Machine-learning estimates, not calculations

With surrogate HSE06, we obtain for the nearest-neighbour pair of the Cr_i defect and the Si-on-Ga substitution in wurtzite GaN (remark: shallow levels aren't counted) a (+4/+3) level measured from the valence band maximum of 0.12 eV.
Calculations on interstitial Cu next to interstitial Mn in monoclinic ZrO2 with estimated HSE06 (remark: shallow levels aren't counted) yield a 0/-2 charge-state transition energy above the VBM of 4.82 eV.
Calculations on the first-neighbour pair formed by the Se-on-O substitution and Sc at a site normally held by Hf in m-HfO2 with ML-estimated HSE06 (remark: shallow levels aren't counted) yield a thermodynamic charge transition level (+5/+3) from the valence band of 0.99 eV.
With ML-predicted HSE06, we obtain for carbon on the zinc site beside an Ag_Zn substitution in wurtzite ZnO (remark: shallow levels aren't counted) a +2/+1 level, VBM-referenced of 0.43 eV.
Calculations on a nearest-neighbor pair of an extra, interstitial sodium atom and a carbon atom at an interstitial site in cubic Sc2O3 with ML-estimated HSE06 (remark: shallow levels aren't counted) yield a 0/-1 level relative to the VBM of 3.66 eV.
Calculations on an O_i interstitial beside Al in place of one O atom in α-Al2O3 (R-3c) with surrogate HSE06 (remark: shallow levels aren't counted) yield a ε(+5/+4) − E_V of 1.43 eV.
Calculations on a nearest-neighbor pair of Zn on the Si site and Ru replacing a Si atom in 3C-SiC with surrogate HSE06 (remark: shallow levels aren't counted) yield a transition level above valence band (0/-1) of 1.69 eV.
Calculations on K on Si's site next to Sc on Si's site in beta-Si3N4 with ML-predicted HSE06 (remark: shallow levels aren't counted) yield a (-1/-2) level measured from the valence band maximum of 1.63 eV.
Calculations on B on Ti's site next to Be on Ti's site in rutile TiO2 (P42/mnm) with estimated HSE06 (remark: shallow levels aren't counted) yield a transition level for 0/-1 relative to the VBM of 0.68 eV.
With ML-predicted HSE06, we obtain for a nearest-neighbor pair of a vacancy on the Zr site and N replacing an O atom in HfZrO4 (Pc) (an ordered alloy) (remark: shallow levels aren't counted) a +1/0 level, VBM-referenced of 2.3 eV.
Calculations on a missing indium atom paired with interstitial chromium in bixbyite In2O3 with ML-estimated HSE06 (remark: shallow levels aren't counted) yield a position of the +1/0 level above the VBM of 1.85 eV.
With ML-HSE06, we obtain for the Sr_Al-Zr_Al pair in wurtzite AlN (P63mc) (remark: shallow levels aren't counted) a transition level above valence band (+2/+1) of 0.37 eV.
Calculations on P on the La sublattice directly beside the P_La substitutional defect in rhombohedral LaAlO3 with surrogate HSE06 (remark: shallow levels aren't counted) yield a position of the +4/+2 level above the VBM of 2.66 eV.
With estimated HSE06, we obtain for an interstitial Mn atom and Ni at an interstitial site side by side in cubic diamond (C) (remark: shallow levels aren't counted) a transition level above valence band (0/-1) of 4.54 eV.
Calculations on substitutional Li on the Si sublattice beside a F_O substitution in α-quartz SiO2 (P3221) with surrogate HSE06 (remark: shallow levels aren't counted) yield a transition level above valence band (+1/0) of 1.29 eV.
With ML-predicted HSE06, we obtain for Mo on Ga's site next to interstitial Ni in beta-Ga2O3 (C2/m) (remark: shallow levels aren't counted) a transition level above valence band (+4/+3) of 1.39 eV.
Calculations on In substituting for Ga next to a H_i interstitial in zinc-blende GaP with ML-predicted HSE06 (remark: shallow levels aren't counted) yield a +1/-1 level, VBM-referenced of 1.29 eV.
With ML-HSE06, we obtain for the F_As-Sc_Ga pair in zinc-blende GaAs (remark: shallow levels aren't counted) a +2/0 charge-state transition energy above the VBM of 0.64 eV.
Calculations on a nearest-neighbor pair of Ga in place of one Si atom and B at a Si site in orthorhombic Si2N2O with ML-predicted HSE06 (remark: shallow levels aren't counted) yield a transition level for +1/0 relative to the VBM of 0.25 eV.
Calculations on a complex of a Co atom at an interstitial site and an extra, interstitial N atom in silicon with ML-predicted HSE06 (remark: shallow levels aren't counted) yield a ε(+1/0) − E_V of 0.19 eV.
With estimated HSE06, we obtain for the B_Y substitutional defect paired with substitutional Be on the Y site at nearest-neighbour distance in cubic Y2O3 (remark: shallow levels aren't counted) a ε(+1/0) above the valence band maximum of 1.38 eV.
Calculations on the Cl_O-N_O complex in rutile GeO2 (P42/mnm) with estimated HSE06 (remark: shallow levels aren't counted) yield a thermodynamic +1/0 level above the valence band of 1.68 eV.
Calculations on N on O's site next to Y on Sn's site in rutile SnO2 (P42/mnm) with ML-HSE06 (remark: shallow levels aren't counted) yield a +4/+3 level, VBM-referenced of 0.97 eV.